Surrogate-model predictions:

When a-Ta-Nb-La-O (cation ratio Ta:Nb:La = 43:29:28) is calculated with ML-r2SCAN with HSE06's shift (remark: a learned potential made the glass; this method failed a lab check), the predicted Tauc gap is 4.6 eV.
When tetragonal Ba2ZnN2(001)/trigonal SiO2(10-10) is calculated with ML-r2SCAN+rVV10 (remark: this method failed a lab check), the work of separation is 2.5 J/m².
When the YCu2/diamond(001) metal-semiconductor junction is calculated with ML-r2SCAN, the interface energy is 3.3 J/m².
We ran ML-HSE06 on Tl2MnZr2S6 (C2/m, No. 12) and found that its predicted band gap is 1.7 eV.
We ran ML-r2SCAN on the amorphous SiO2/HfO2 interface modified by an oxide layer of 75 at.% P and 25 at.% Al on a cation basis (remark: a learned potential made the glass; this method failed a lab check; the HfO2 is largely crystalline) and found that its threshold shift is -0.28 V.
When a-(Ti0.74Te0.26)O2 is calculated with ML-r2SCAN+rVV10 (remark: a learned potential made the glass), the Young's modulus is 87 GPa.
When Ti6MoIn5 (C2/m) is calculated with ML-r2SCAN, the predicted band gap is 0.0 eV.
We ran ML-r2SCAN with HSE06 band edges on Sn on Al's site in AgAlSnTe4 (I-4) (remark: further charges may be stable) and found that its transition level above valence band (0/-1) is 1.0 eV.